Machine-learning estimates, not calculations

We ran surrogate r2SCAN+rVV10 on an InSe(0001) (P63/mmc)/BaNiF6(11-20) stack and found that its work of separation W_sep is 0.2 J/m^2.
We ran surrogate r2SCAN+rVV10 on a RhSi(111)/Ag(111) stack and found that its work of separation W_sep is 2.4 J/m^2.
We ran surrogate r2SCAN+rVV10 on Fm-3m Fe3Si(110) on Pm-3m YPd3(111) and found that its work of separation W_sep is 3.1 J/m^2.
When P6/mmm TiB2(10-11) on P212121 Ag2SiO3(001) is calculated with surrogate r2SCAN+rVV10 (remark: this method failed a lab check: work of separation), the work of separation W_sep is 2.7 J/m^2.